# Learned estimates of DFT results for known or invented materials (not first-principles results)

| Crystal | Functional | Remark | Estimated band gap including tail states [eV] |
|---|---|---|---|
| amorphous Si65Al16Y13Ti6 oxynitride with 5% N | ML-r²SCAN | a learned potential made the glass | 3.1 |